(100)-oriented Cu3ZnMg16Th4 surface [Cmc2_1] by ML-DFT (r2SCAN) -> work function φ 3.49 eV